Surrogate-model predictions

crystal & theory & remark & interfacial work of separation [J m-2] \\
\hline
hexagonal molybdenum phosphide (10$\bar{1}$1) on cubic rubidium chloride (100) & ML-r²SCAN+rVV10 & this method failed a lab check: work of separation & 0.46 \\